compound & method & remark & work of separation with slabs frozen at the interface geometry [J m-2] \\
\hline
Al3Mo on amorphous ZrO2 & ML-DFT-r2SCAN & a learned potential made the glass & 1.90 \\
amorphous hafnium oxide with a largely disordered zinc overlayer & ML-DFT-r2SCAN & a learned potential made the glass & 0.82 \\